These calculated values have been blurred a little, so none is exact

A vacancy of Ge next to interstitial H in hexagonal GeO2 was studied in approximate HSE06 (remark: v_Ge–H_i can rearrange into a lower defect; v_Ge can rearrange into a lower defect), where its complex binding energy for total charge -1 equals 2.99 eV.

La in interstitial configuration carrying total charge +3 in zinc-blende GaAs was studied in approximate r2SCAN, where its hopping barrier for long-range diffusion (in all three dimensions) equals 1.65 eV.

Within approximate HSE06, Ge on Zr's site next to N on O's site in monoclinic ZrO2 (remark: Ge_Zr–N_O(+5) has rearranged away from the named sites) is found to have a +5/+4 level relative to the VBM of 0.86 eV.

A nearest-neighbor pair of a H atom at an interstitial site and an Y_Hf substitution in ferroelectric orthorhombic HfO2 was studied in approximate HSE06, where its binding energy of the pair in charge state +1 equals 0.17 eV.

P on N's site next to interstitial Be in wurtzite GaN was studied in approximate HSE06 (remark: the host may rearrange around P_N–Be_i(0)), where its stabilization energy of the pair in P_N(0) + Be_i(+2) + 2 e⁻ → P_N–Be_i(0) equals 0.26 eV.

Within approximate HSE06, Si occupying one Hf site directly beside substitutional Al on the Zr site in HfZrO4 (Pc) (an ordered alloy) (remark: the host may rearrange around Al_Zr–Si_Hf(+1)) is found to have an energy lowering upon pairing, Al_Zr(0) + Si_Hf(+1) → Al_Zr–Si_Hf(+1) of 0.32 eV.

Interstitial C atoms with charge +2 in AlN (P63mc) (wurtzite) was studied in approximate r2SCAN, where its diffusion barrier (within the (0 0 1) plane) equals 0.93 eV.

Within approximate HSE06, the 1NN complex of the N-on-O substitution with a vacant Ga site in β-Ga2O3 (remark: N_O–v_Ga(+1) can rearrange into a lower defect; N_O–v_Ga can rearrange into a lower defect) is found to have a transition level above valence band (+3/+1) of 2 eV.

Sodium in place of one cadmium atom beside gallium on the cadmium site in zinc-blende CdTe (F-43m) was studied in approximate HSE06, where its complex binding energy, Ga_Cd(+1) + Na_Cd(-1) → Ga_Cd–Na_Cd(0) equals 0.11 eV.

Within approximate HSE06, Hf at a Si site next to Mg in place of one Si atom in α-quartz SiO2 (remark: the host may rearrange around Hf_Si–Mg_Si(0); the host may rearrange around Mg_Si(0)) is found to have a charge-neutral pair binding energy of 1.74 eV.

Within approximate HSE06, As in interstitial configuration in charge state +1 in orthorhombic Si2N2O (remark: At the highest saddle the closed shell isn't the lowest electronic state; If the spin changes on the way, to 2 unpaired electrons, the barrier in r2SCAN could be as low as 0.53 eV; If the spin changes on the way, to 2 unpaired electrons, the barrier in HSE06 could be as low as 0.58 eV) is found to have an energy barrier for diffusion (excluding formation) (along [0 0 1]) of 1.38 eV.

The Al_Ti-H_i pair in anatase TiO2 was studied in approximate HSE06, where its binding energy (positive if they attract) (Al_Ti(-1) + H_i(+1) → Al_Ti–H_i(0)) equals 0.19 eV.